Estimates, from a fitted model

# ML-estimated highest optical mode frequency [cm-1]; ML-estimated incompressibility [gigapascals]
PRuWO7 | 1207 84
PtGeN2 | 777 206
NaTeCN (space group Pnma) | 2151 15.0
GeCoAs2 | 311 102
W2Cu10Se11S9 | 421 33.7
AgBa2Ge3 | 223 48.1
GaH6S3O3 | 2854 15.7
Cu2Cl5 | 377 14.6
Sr0.6Ba1.4Si | 210 27.7
Cu0.1Co0.9SO4 (space group Pnma) | 1272 67
RhClO | 602 41.0
Na3O | 287 21.9
LiScP4O12 | 1266 48.8
TbB2N | 1184 167
Y2BaGe3O10 | 884 102
Ca2NiMoO6 (space group Fm-3m) | 822 149